SrBrF (P4/nmm) / ML-r2SCAN meta-GGA / optical dielectric constant calculated with r2SCAN: 2.99
monoclinic TaRb2Cl4F2 (C2/m) / ML-HSE06 hybrid DFT / electronic part of the relative permittivity (εel): 2.61
amorphous silicon-arsenic-tellurium-sulfur (11 at.% Si, 24 at.% As, 54 at.% Te and 11 at.% S) / ML-r2SCAN+D3 (remark: a learned potential made the glass) / formation energy per atom: 0.00 eV/atom
rhombohedral NbTa3Li4O12 (R3), Au incorporated on the Li sublattice (Au_Li), defect formation energy minimized over growth conditions / ML-r2SCAN with HSE06 band edges (remark: further charges may be stable) / ΔHf (EF = E_VBM + Eg/2): 1.17 eV